Approximate values: calculated results with some random noise added.

Within the approximate HSE06 with spin–orbit coupling approximation, the bulk-to-site segregation energy for the phosphorus dopant occupying germanium site 3, surrounded by 5 Ti, 1 Ge and 1 Si, in the film of an a-Ti0.50(Si,Ge)0.50-on-Si0.5Ge0.5 contact (sample 13) takes the value about -1.25 eV.
According to approximate HSE06 with spin–orbit coupling, the bulk-to-site segregation energy for a-Ni0.50Ge0.50/Ge contact sample #3 with Ge-site Se in the film (site #2, neighbors 2 × Ni, 3 × Ge) equals -2.0 eV.
Property: bulk-to-site segregation energy; system: Si0.5Ge0.5 contacted by amorphous Ti0.50(Si,Ge)0.50 (sample 22) with As in place of Ge at site 3 of plane 5 (neighboring atoms: 2 Ge, 2 Si); approximate r2SCAN (VASP, relaxed, k points: 4) value: -0.31 eV.
Turning to a-Co0.50Si0.50/Si contact sample #1 with Si-site P in the film (site #2, neighbors 4 × Co, 2 × Si), the approximate r2SCAN (VASP, unrelaxed, k points: 4) bulk-to-site segregation energy amounts to -0.2 eV.
With approximate HSE06 with spin–orbit coupling, the bulk-to-site segregation energy for substitutional S on Si site 24, coordinated by 7 Ti and 2 Si, on the film side of the interface between Si and amorphous Ti0.50Si0.50 (wide sample 6) is -2.5 eV.
For the bulk-to-site segregation energy for C for Si in the film (site 10, with 6 Ti and 1 Si as neighbours) at a contact of amorphous Ti0.50Si0.50 on Si, sample 17, the approximate HSE06 with spin–orbit coupling value is about -0.8 eV.
Within the approximate HSE06 with spin–orbit coupling approximation, the bulk-to-site segregation energy for Sb for Ge in plane 2 (site 4, with 3 Ge and 1 Si as neighbours) at a contact of amorphous Ti0.33(Si,Ge)0.67 on Si0.5Ge0.5, sample 1 takes the value about -0.58 eV.
If approximate HSE06 with spin–orbit coupling is used for a substitutional arsenic impurity at the a-Ti0.50(Si,Ge)0.50-on-Si0.5Ge0.5 contact (sample 12, atomic plane 1, Si site 1, first shell of 2 Ge and 2 Si), the resulting bulk-to-site segregation energy is -1.4 eV.
The approximate r2SCAN (VASP, relaxed) result for the bulk-to-site segregation energy of C for Si in the film (site 2, with 3 Ti and 2 Si as neighbours) at a contact of amorphous Ti0.33Si0.67 on Si, sample 3 is -1.2 eV.
In the case of Ga-doped a-Co0.50Si0.50/Si contact sample 1 (dopant on Si site 4, layer 2, coordination: 2 Co + 3 Si), the bulk-to-site segregation energy from approximate r2SCAN (VASP, relaxed, k points: 4) is about -0.99 eV.
The approximate HSE06 with spin–orbit coupling result for the bulk-to-site segregation energy of the Sn-doped a-Ni0.50Si0.50/Si contact (sample 4, dopant on Si site 3 in plane 4, with 4 Si neighbors) is 0.00 eV.
In this work, the bulk-to-site segregation energy for the P impurity occupying Si site 1 in atomic plane 1 of an amorphous Ti0.50(Si,Ge)0.50 contact to Si0.5Ge0.5 (sample 3, neighbouring atoms: 1 Ti, 1 Ge and 2 Si) at the approximate r2SCAN (VASP, unrelaxed, cells: 4, k points: 2) level is about -1.18 eV.
Estimated bulk-to-site segregation energy for Si0.5Ge0.5 contacted by amorphous Ti0.50(Si,Ge)0.50 (sample 1) with B in place of Ge at site 3 of plane 3 (neighboring atoms: 2 Ge, 2 Si) (approximate r2SCAN (Ansatz, unrelaxed, k points: 4)): -0.30 eV.
